Estimates for ideal, clean interfaces

When an I4₁/a CaZnF₄(001)/P3̄m1 Tm₂O₂S(011̄1) junction is calculated with ML-predicted r2SCAN+rVV10, the ideal work of separation is 1.04 J m-2.
We ran ML-predicted r2SCAN+rVV10 on a Fd3̄m Si(111)/Fm3̄m SrTe(100) junction and found that its ideal work of separation is 0.87 J m-2.
When an I4₁/amd YSi₂(103)/I4₁md TaP(001) junction is calculated with ML-predicted r2SCAN+rVV10, the ideal work of separation is 3.75 J m-2.
We ran ML-predicted r2SCAN+rVV10 on Pnma Ni2Si(001) on Cmce CoGe2(111) and found that its ideal work of separation is 2.78 J m-2.